{"compound": "V₂AlC(0001) (P6₃/mmc) on Lu₂Si₂O₇(110) (C2/m), fit 2", "method": "ML-r2SCAN+rVV10", "minimum interfacial distance [angstrom]": 2.03}
{"compound": "Ca(100) (Fm3̄m) on TiRu(110) (Pm3̄m)", "method": "ML-r2SCAN+rVV10", "minimum interfacial distance [angstrom]": 2.84}
{"compound": "In(101) (I4/mmm) on Au(110) (Fm3̄m)", "method": "ML-r2SCAN+rVV10", "minimum interfacial distance [angstrom]": 2.74}
{"compound": "SrSiO₃(101̄) (C2/c) on LaMg(100) (Pm3̄m), fit 2", "method": "ML-r2SCAN+rVV10", "minimum interfacial distance [angstrom]": 2.28}
{"compound": "LaYO₃(100) (Pnma) on RbH(100) (Fm3̄m), fit 3", "method": "ML-r2SCAN+rVV10", "minimum interfacial distance [angstrom]": 2.49}
{"compound": "I4/mmm Gd2BiO2(001) on P-4m2 AlInAs2(100) [zincblende (110)]", "method": "ML-r2SCAN+rVV10", "minimum interfacial distance [angstrom]": 2.91}
{"compound": "Zn(101̄0) (P6₃/mmc) on MoO₃(100) (Pnma)", "method": "ML-r2SCAN+rVV10", "minimum interfacial distance [angstrom]": 1.97}
{"compound": "Ag₃Sn(001) (Pmmn) on Gd₂O₃(110) (Ia3̄)", "method": "ML-r2SCAN+rVV10", "minimum interfacial distance [angstrom]": 2.16}
{"compound": "P-3m1 SiTe2(01-11) on I41/a HfGeO4(001)", "method": "ML-r2SCAN+rVV10", "minimum interfacial distance [angstrom]": 2.26}
{"compound": "Pnma GdScO3(110) on Pm-3m BaSnO3(100)", "method": "ML-r2SCAN+rVV10", "minimum interfacial distance [angstrom]": 2.00}
{"compound": "WSi₂(001) (I4/mmm) on HfO₂(111) (Fm3̄m)", "method": "ML-r2SCAN+rVV10", "minimum interfacial distance [angstrom]": 1.69}
{"compound": "Tb(0001) (P6₃/mmc) on AlInP₂(001) (P4̄m2) [zincblende (100)], fit 3", "method": "ML-r2SCAN+rVV10", "minimum interfacial distance [angstrom]": 2.76}
{"compound": "TiSi₂(010) (Fddd) on MoSe₂(0001) (P6₃/mmc)", "method": "ML-r2SCAN+rVV10", "minimum interfacial distance [angstrom]": 2.75}
{"compound": "Pnma YCuS2(100) on I41/a SrMoO4(101), fit 3", "method": "ML-r2SCAN+rVV10", "minimum interfacial distance [angstrom]": 2.24}
{"compound": "LaCuOSe(101) (P4/nmm) on InTaO₄(010) (P2/c)", "method": "ML-r2SCAN+rVV10", "minimum interfacial distance [angstrom]": 2.14}
{"compound": "CdS(110) (F4̄3m) on CaSe(100) (Fm3̄m), fit 2", "method": "ML-r2SCAN+rVV10", "minimum interfacial distance [angstrom]": 2.74}
{"compound": "Pm-3m NiAl(110) on P4/nmm BiOF(001)", "method": "ML-r2SCAN+rVV10", "minimum interfacial distance [angstrom]": 1.89}
{"compound": "TiGa₃(001) (I4/mmm) on Bi₁₂SiO₂₀(100) (I23)", "method": "ML-r2SCAN+rVV10", "minimum interfacial distance [angstrom]": 1.85}
{"compound": "CdSe(100) (F4̄3m) on As₂Se₃(010) (P2₁/c)", "method": "ML-r2SCAN+rVV10", "minimum interfacial distance [angstrom]": 2.88}
{"compound": "LaNbO₄(010) (C2/c) on CaSb₂O₆(101̄2) (P3̄1m)", "method": "ML-r2SCAN+rVV10", "minimum interfacial distance [angstrom]": 2.04}
{"compound": "FeNi₃(111) (Pm3̄m) on CsICl₂(011̄2) (R3̄m), fit 2", "method": "ML-r2SCAN+rVV10", "minimum interfacial distance [angstrom]": 2.25}
{"compound": "GaN(112̄0) (P6₃mc) on HfO₂(111) (Fm3̄m)", "method": "ML-r2SCAN+rVV10", "minimum interfacial distance [angstrom]": 1.90}
{"compound": "YAg(100) (Pm3̄m) on Bi₂Te₂Se(0001) (R3̄m)", "method": "ML-r2SCAN+rVV10", "minimum interfacial distance [angstrom]": 2.94}
{"compound": "InSb(110) (F4̄3m) on Ba₂ZrO₄(001) (I4/mmm)", "method": "ML-r2SCAN+rVV10", "minimum interfacial distance [angstrom]": 2.11}
{"compound": "Mo₃Te₄(112̄0) (R3̄) on Ni₂B(211) (I4/mcm), fit 3", "method": "ML-r2SCAN+rVV10", "minimum interfacial distance [angstrom]": 2.28}
{"compound": "Ni₃P(100) (I4̄) on LaMg(100) (Pm3̄m)", "method": "ML-r2SCAN+rVV10", "minimum interfacial distance [angstrom]": 2.50}
{"compound": "MoP(0001) (P6̄m2) on PtP₂(100) (Pa3̄)", "method": "ML-r2SCAN+rVV10", "minimum interfacial distance [angstrom]": 2.36}
{"compound": "Ta(110) (Im3̄m) on LaMg(111) (Pm3̄m)", "method": "ML-r2SCAN+rVV10", "minimum interfacial distance [angstrom]": 2.87}
{"compound": "C(0001) (P6₃/mmc) on ZnSnF₆(011̄2) (R3̄)", "method": "ML-r2SCAN+rVV10", "minimum interfacial distance [angstrom]": 2.86}
{"compound": "BN(110) (F4̄3m) on BaSnO₃(100) (Pm3̄m)", "method": "ML-r2SCAN+rVV10", "minimum interfacial distance [angstrom]": 1.50}
{"compound": "Pm-3m TmTl(100) on F-43m AlP(100)", "method": "ML-r2SCAN+rVV10", "minimum interfacial distance [angstrom]": 2.69}
{"compound": "I4/mmm TiH2(101) on I4/m Nb4N5(100)", "method": "ML-r2SCAN+rVV10", "minimum interfacial distance [angstrom]": 1.92}